Estimates from a network trained on simulations for possibly hypothetical materials (not first-principles results).

two-layer CuCl(OH) by ML-r²SCAN+rVV10 (remark: this method failed a lab check) => work of separation 0.449 J/m²
two-layer Co(OH)2 by ML-r²SCAN+rVV10 (remark: this method failed a lab check) => work of separation 0.621 J/m²
two-layer Ta3SiS8 by ML-r²SCAN+rVV10 (remark: this method failed a lab check) => work of separation 0.328 J/m²
two-layer CoSe by ML-r²SCAN+rVV10 (remark: this method failed a lab check) => work of separation 0.380 J/m²